Neural-network predictions for possibly hypothetical materials (not first-principles results)

[ML-HSE06+SOC] InGaAs (37.5% In)/AlGaAs (75% Al) (substrate: Ge(110)) (remark: this method failed a lab check): conduction band lineup (second layer measured from the first layer) = 0.5 eV